Estimates, from a fitted model

For each compound: ML-estimated elastic constant C12 [GPa]; ML-estimated linear thermal expansivity [ppm/K]; ML-estimated melting point [K]
YMn2B2C 90, 10, 1911
Pt0.41Rh0.59 210, 9, 2026
LaAl2B2C 69, 8, 2024
Tm3Na2Co3O10 100, 11, 1896
Fe0.84Ru0.16 130, 11, 1623
Zn2Ge 47, 17, 789
Zn3Sn4I2F12 18, 20, 684
Fe0.32Ni0.68 140, 12, 1668
Al0.8Co5.056Ni1.264W0.88 160, 11, 1520
Pb3CoNb2O9 80, 10, 1536
P4/mmm V5Mg 90, 9, 1495
fluorine (F) 3.6, 44, 78.0
P4/mbm Zn2Si3 56, 12, 854